Estimates, from a fitted model

ML-estimated direct band gap [eV]:
GeNCl | 4.97
VNO (P21/c) | 1.91
H2S3Zr | 2.40
Cs2ZnTe2 | 2.78
Cs2Zn3Se4 | 3.16
TlSnAsS4 | 2.02
Ba0.1Cu0.9O | 1.25
Ge0.54Sn0.46S | 1.46